Learned estimates of DFT results for real and hypothetical materials (not simulated directly):

Calculations on AlBi2F9 in P-3 with ML-r2SCAN meta-GGA yield a hole mass of 3.05 m_e. Calculations on Pb2B2S5 in P41212 with ML-r2SCAN+rVV10 yield a hole mass of 1.48 m_e. With ML-r2SCAN+rVV10, we obtain for Sn3AuI5Br2 in Fdd2 a hole mass of 1.13 m_e. Calculations on AlMn2CuO6 in P-1 with ML-r2SCAN+U yield a hole mass of 4.2 m_e. With ML-r2SCAN meta-GGA, we obtain for Bi6MnPb4O14 in P21/c a hole mass of 9.6 m_e. Calculations on Ni2K3AsSe4O4 in P1 with ML-r2SCAN+rVV10 yield a hole mass of 4.4 m_e. With ML-r2SCAN+U, we obtain for Cs3Na2UCl9 in P-3m1 a hole mass of 19.2 m_e. Calculations on Cs3YBiSb in P21/c with ML-r2SCAN meta-GGA yield a hole mass of 2.21 m_e. Calculations on CuNi3Rh4O10 in P212121 with ML-r2SCAN+U yield a hole mass of 6.9 m_e. With ML-r2SCAN+U, we obtain for RhFeCaNaO6 in P2 a hole mass of 4.1 m_e. With ML-r2SCAN+rVV10, we obtain for KMo2(P2O7)2 in P-1 a hole mass of 8.3 m_e. Calculations on ScYLi2Te4 in P2/m with ML-r2SCAN meta-GGA yield a hole mass of 0.46 m_e.